Predictions of a model fitted to DFT for known or invented materials (not calculations)

1. AgBiSeBr2 in Cmcm, No. 63, bismuth vacancy, at the chemical potential limit most favorable to the defect: ML-r²SCAN with HSE06 band edges (remark: further charges may be stable) energy of formation for net charge -1 with the electron chemical potential at the VBM 2.24 eV
2. LiFe4Cu3At8 in R-3, No. 148: ML-r²SCAN+rVV10 predicted min. direct gap (incl. SOC) 0.60 eV
3. KAg7Os8F40 in Cc, No. 9: ML-r2SCAN meta-GGA logarithmic derivative of the magnetic moment with respect to volume 0.05
4. Ca3Sc in P42/mnm, No. 136: ML-r2SCAN meta-GGA L* value 85.7